A fitted model's guesses for materials that may not exist (not calculations).

[ML-r2SCAN+rVV10] Ru(0001) on Nb-ended NbB2(0001) (aluminium diboride structure) (remark: this method failed a lab check): separation work = 5.99 J/m2
[ML-r2SCAN+rVV10] Nb(110)/Zr-terminated ZrB2(0001) (remark: this method failed a lab check): separation work = 4.26 J/m2
[ML-r2SCAN+rVV10] Pt3Sn(111)/LaPO4(010) (remark: this method failed a lab check): separation work = 0.61 J/m2
[ML-r2SCAN+rVV10] Zn(0001)/Re-terminated ReB2(0001) (remark: this method failed a lab check): separation work = 3.09 J/m2
[ML-r2SCAN+rVV10] RuAl(110)/NiSi2(111) (remark: this method failed a lab check): separation work = 3.46 J/m2
[ML-r2SCAN+rVV10] Au(001)/ScPO4(100) (remark: this method failed a lab check): separation work = 0.55 J/m2
[ML-r2SCAN+rVV10] W(110) on MgWO4(−111) (wolframite structure) (remark: this method failed a lab check): separation work = 1.69 J/m2
[ML-r2SCAN+rVV10] Au(111)/MoN(10−11) (remark: this method failed a lab check): separation work = 2.40 J/m2
[ML-r2SCAN+rVV10] Cr(110) on HfSiO4(101) (zircon structure) (remark: this method failed a lab check): separation work = 1.68 J/m2
[ML-r2SCAN+rVV10] Zn(0001) on Nb2O5(111) (B-type pentoxide structure) (remark: this method failed a lab check): separation work = 0.51 J/m2
[ML-r2SCAN+rVV10] Pd(001)/TaB(111) (remark: this method failed a lab check): separation work = 4.75 J/m2
[ML-r2SCAN+rVV10] Os(0001) on TaC(110) (rock salt structure) (remark: this method failed a lab check): separation work = 5.26 J/m2
[ML-r2SCAN+rVV10] CoAl(110)/La2O3(0001) (remark: this method failed a lab check): separation work = 1.18 J/m2
[ML-r2SCAN+rVV10] Fe(110)/MgWO4(−111) (remark: this method failed a lab check): separation work = 1.44 J/m2
[ML-r2SCAN+rVV10] Ru(0001) on WO2(100) (tugarinovite structure) (remark: this method failed a lab check): separation work = 2.40 J/m2
[ML-r2SCAN+rVV10] Pt(111)/N-terminated tungsten carbide-type TaN(0001) (remark: this method failed a lab check): separation work = 2.61 J/m2